Estimated by a model fitted to DFT

Crystal & Theory & Remark & Work of separation [J/m²] \\
\hline
hexagonal Ru(10-10)/rhombohedral Bi(01-15) junction & estimated r2SCAN+rVV10 & - & 2.6 \\
P6/mmm YGa2(11-20) on P63/mmc PtSb(10-10) & estimated r2SCAN+rVV10 & - & 1.6 \\
Pm-3m MgPd(100) on Cmcm Pd3Te2(010) & estimated r2SCAN+rVV10 & - & 2.34 \\
cubic Mo3Ge(110)/cubic Cs2SnCl6(110) junction & estimated r2SCAN+rVV10 & this method failed a lab check: work of separation & 1.41 \\
hexagonal NbAu2(10-10)/tetragonal Ag2BaGeS4(110) junction & estimated r2SCAN+rVV10 & this method failed a lab check: work of separation & 2.19 \\
hexagonal NiSb(10-11)/orthorhombic SiS2(010) junction & estimated r2SCAN+rVV10 & this method failed a lab check: work of separation & 0.7 \\
high-temperature BaSiO3(001)/orthorhombic SiS2(100) junction & estimated r2SCAN+rVV10 & - & 0.2 \\
body-centered cubic Nb(111)/B1 MgO(100) junction & estimated r2SCAN+rVV10 & this method failed a lab check: work of separation & 0.97 \\